According to ML-r²SCAN+rVV10, glassy Te-Fe-P (39 at.% Fe and 12 at.% P, balance Te) (remark: a learned potential made the glass) has an E-modulus of 33.0 GPa. At the ML-r2SCAN level, a neutral Ta vacancy in Li2TaAsO6 (space group R3) (Ta-rich) shows a formation energy E$_f$ of 15.66 eV.